# Approximate values from a learned model for known or invented materials (not first-principles results)

Ir(111) on BaWO4(001) (scheelite structure) | ML-r²SCAN+rVV10 (remark: this method failed a lab check) | work of interfacial separation per unit area 0.74 J/m²
Ag(001) on Sn-ended Zr2SnC(0001) (211 MAX structure) | ML-r²SCAN+rVV10 (remark: this method failed a lab check) | work of interfacial separation per unit area 2.07 J/m²
Sc(0001)/Mg-terminated cubic perovskite-structured KMgF3(001) interface | ML-r²SCAN+rVV10 (remark: this method failed a lab check) | work of interfacial separation per unit area 0.83 J/m²
TiN(001)/matlockite-structured LaOBr(001) interface | ML-r²SCAN+rVV10 (remark: this method failed a lab check) | work of interfacial separation per unit area 0.32 J/m²
Cu(111)/rhenium diboride-structured ReB2(10−10) interface | ML-r²SCAN+rVV10 (remark: this method failed a lab check) | work of interfacial separation per unit area 3.90 J/m²
Pb(001)/K2NiF4-structured Sr2TiO4(001) interface | ML-r²SCAN+rVV10 (remark: this method failed a lab check) | work of interfacial separation per unit area 0.50 J/m²
Ir(001)/Sr-terminated cubic perovskite-structured SrMoO3(001) interface | ML-r²SCAN+rVV10 (remark: this method failed a lab check) | work of interfacial separation per unit area 2.02 J/m²
W(110)/Mo-terminated rhombohedral MoB2-structured MoB2(0001) interface | ML-r²SCAN+rVV10 (remark: this method failed a lab check) | work of interfacial separation per unit area 5.96 J/m²